Machine-learning estimates for known or invented materials (not first-principles results).

| Compound | Theory | Remark | Work of separation [J/m²] |
|---|---|---|---|
| Cmmm BiTi8O7(010) on P21/m Pt6Si5(001) | ML-r2SCAN+rVV10 | this method failed a lab check | 2.35 |
| Pd (111)/Ta-ended tungsten carbide-type TaN (101̄2) interface | ML-r2SCAN+rVV10 | this method failed a lab check | 4.92 |